ML estimates for possibly hypothetical materials:

Compound	Symmetry	Theory	r²SCAN adsorption energy of CH₃ [eV]
(112) tetragonal Ga2 Ni1 Pt1 Th1 surface	P4/nmm, #129	ML-r2SCAN meta-GGA	0.31